Surrogate-model predictions

Hf2Ge (112) (I4/mcm) on a ThTe (111) (Pm-3m) substrate / estimated r2SCAN+rVV10 / work of separation W_sep: 3.02 J m-2
SrMg2As2 (0001) (P-3m1) on an Ag2SO4 (001) (Fddd) substrate / estimated r2SCAN+rVV10 / work of separation W_sep: 1.36 J m-2
ZnS (0001)A (P63mc) on a ZrMo2O8 (20-1) (C2/c) substrate / estimated r2SCAN+rVV10 / work of separation W_sep: 1.27 J m-2
I41/amd Sn(100) on Fm-3m LiF(100) / estimated r2SCAN+rVV10 (remark: this method failed a lab check: work of separation) / work of separation W_sep: 0.28 J m-2
Ti5Si4 (100) (P41212) on a Nb3B2 (100) (P4/mbm) substrate / estimated r2SCAN+rVV10 / work of separation W_sep: 4.8 J m-2
I4/mmm MoSi2(101) on Pm-3m SmRh(111) / estimated r2SCAN+rVV10 / work of separation W_sep: 3.78 J m-2
TaNi2 (110) (I4/mmm) on a V3S (110) (I-42m) substrate / estimated r2SCAN+rVV10 / work of separation W_sep: 3.77 J m-2
YB4 (001) (P4/mbm) on a ZrS (001) (P4/nmm) substrate / estimated r2SCAN+rVV10 / work of separation W_sep: 1.49 J m-2
Au (111) (Fm-3m) on a W (110) (Im-3m) substrate / estimated r2SCAN+rVV10 / work of separation W_sep: 4.11 J m-2
Ni3Si (100) (Pm-3m) on a Ba2Nb5O9 (001) (P4/mmm) substrate / estimated r2SCAN+rVV10 / work of separation W_sep: 1.91 J m-2
Ce(001) on ScPO4(100) (zircon structure) / estimated r2SCAN+rVV10 (remark: this method failed a lab check: a work of adhesion's change between two substrates) / work of separation W_sep: 1.17 J m-2
Fd-3m Pd13Te3(100) on I4/mmm Ca4Sb2O(001) / estimated r2SCAN+rVV10 (remark: this method failed a lab check: work of separation) / work of separation W_sep: 1.87 J m-2
Fe2B (211) (I4/mcm) on a TiAl (110) (P4/mmm) substrate / estimated r2SCAN+rVV10 / work of separation W_sep: 4.09 J m-2
VTc (100) (Pm-3m) on a HfO2 (111) (Fm-3m) substrate / estimated r2SCAN+rVV10 (remark: this method failed a lab check: work of separation) / work of separation W_sep: 2.62 J m-2
Ta2O5 (100) (C2/c) on a NaRhO2 (0001) (R-3m) substrate / estimated r2SCAN+rVV10 / work of separation W_sep: 1.01 J m-2
CaIn2P2 (0001) (P63/mmc) on a La4Ti3O12 (01-12) (R-3) substrate / estimated r2SCAN+rVV10 / work of separation W_sep: 0.87 J m-2
P-3m1 Ta2C(01-11) on Fm-3m Ir(100) / estimated r2SCAN+rVV10 / work of separation W_sep: 5.41 J m-2
PtIn2 (111) (Fm-3m) on a La2GeI2 (0001) (R-3m) substrate / estimated r2SCAN+rVV10 (remark: this method failed a lab check: work of separation) / work of separation W_sep: 0.34 J m-2
Pt(001) on NaTaO3(010) (orthorhombic perovskite structure) / estimated r2SCAN+rVV10 (remark: this method failed a lab check: a work of adhesion's change between two substrates) / work of separation W_sep: 0.98 J m-2
PdSb2 (100) (Pa-3) on a KZnF3 (100) (Pm-3m) substrate / estimated r2SCAN+rVV10 (remark: this method failed a lab check: work of separation) / work of separation W_sep: 0.44 J m-2
Ni3P (100) (I-4) on a BaPd (010) (Cmcm) substrate / estimated r2SCAN+rVV10 / work of separation W_sep: 2 J m-2
P3121 IrGe4(10-11) on P-3m1 ZrS2(0001) / estimated r2SCAN+rVV10 (remark: this method failed a lab check: work of separation) / work of separation W_sep: 0.46 J m-2
film of Os (0001) on HfSi (111) / estimated r2SCAN+rVV10 (remark: this method has passed no lab check, and failed one on pairs that react) / work of separation W_sep: 4.16 J m-2
Be (0001) (P63/mmc) on a TbAs (100) (Fm-3m) substrate / estimated r2SCAN+rVV10 / work of separation W_sep: 1.48 J m-2